Estimates for ideal, clean interfaces

compound	theory	work of separation [J/m²]
cubic NdB6(111)/B2 HoHg(111)	ML-estimated r²SCAN+rVV10	2.03
hexagonal WC(10-11)/face-centered cubic Ag(100)	ML-estimated r²SCAN+rVV10	2.7